Predictions of a model fitted to DFT for possibly hypothetical materials

Task: estimate the ML-r²SCAN+rVV10 with HSE06 band edges result for tellurium-site cobalt in AgCuZnSnTe$_{4}$ [I$\bar{4}$] (remark: further charges may be stable).
Answer: transition level above valence band (0/-1) 0.24 eV

Task: estimate the ML-DFT-HSE06 result for aluminum-site silicon in La$_{3}$BeAlS$_{7}$ [P6$_{3}$] (remark: further charges may be stable).
Answer: transition level above valence band (0/-1) 2.56 eV

Q: What does ML-r²SCAN with HSE06 band edges give for a fluorine interstitial in InF$_{3}$ [R$\bar{3}$c] (remark: further charges may be stable)?
A: The transition level above valence band (0/-1) is 2.61 eV.

Task: estimate the ML-DFT-HSE06 result for Mg on Al's site in YAl3(BO3)4 [R32] (remark: further charges may be stable).
Answer: transition level above valence band (0/-1) 0.78 eV

Q: What does ML-r²SCAN with HSE06 band edges give for an oxygen interstitial in CaAl$_{4}$O$_{7}$ [Pmn2$_{1}$] (remark: further charges may be stable)?
A: The transition level above valence band (0/-1) is 2.68 eV.

Q: What does ML-DFT-HSE06 give for cesium-site calcium in CsH$_{5}$P$_{2}$O$_{6}$ [C2/c] (remark: further charges may be stable)?
A: The transition level above valence band (0/-1) is 6.80 eV.

Task: estimate the ML-DD-RSH-CAM result for S vacancy in YBS2Se [Cmc21] (remark: further charges may be stable).
Answer: transition level above valence band (0/-1) 2.97 eV

Task: estimate the ML-DD-RSH-CAM result for an oxygen vacancy defect in BaTa$_{2}$O$_{4}$ [Pbcm] (remark: further charges may be stable).
Answer: transition level above valence band (0/-1) 1.36 eV

Task: estimate the ML-r²SCAN+rVV10 with HSE06 band edges result for In vacancy in AgMn2InSe4 [I-42m] (remark: further charges may be stable).
Answer: transition level above valence band (0/-1) 0.79 eV

Task: estimate the ML-DFT-HSE06 result for germanium-site boron in ordered Ge$_{0.4375}$Si$_{0.5625}$ [Pm] (remark: further charges may be stable).
Answer: transition level above valence band (0/-1) 0.01 eV

Task: estimate the ML-r²SCAN+rVV10 with HSE06 band edges result for phosphorus-site carbon in Sr$_{5}$P$_{8}$ [C2/m] (remark: further charges may be stable).
Answer: transition level above valence band (0/-1) 0.69 eV

Q: What does ML-DFT-HSE06 give for arsenic-site carbon in As$_{2}$Te$_{3}$ [C2/m] (remark: further charges may be stable)?
A: The transition level above valence band (0/-1) is 0.14 eV.

Task: estimate the ML-DFT-HSE06 result for oxygen-site nitrogen in Bi$_{2}$ZnZrO$_{6}$ [R3] (remark: further charges may be stable).
Answer: transition level above valence band (0/-1) 1.32 eV

Q: What does ML-PBE0 give for Mg on In's site in In2O3 [Ia-3] (remark: further charges may be stable)?
A: The transition level above valence band (0/-1) is 1.16 eV.

Q: What does ML-DFT-HSE06 give for germanium-site aluminum in Ca$_{2}$GeO$_{4}$ [I4/mmm] (remark: further charges may be stable)?
A: The transition level above valence band (0/-1) is 0.57 eV.

Task: estimate the ML-r²SCAN+rVV10 with HSE06 band edges result for a selenium-on-indium antisite defect in InCrSe$_{3}$ [P2$_{1}$/m] (remark: further charges may be stable).
Answer: transition level above valence band (0/-1) 0.58 eV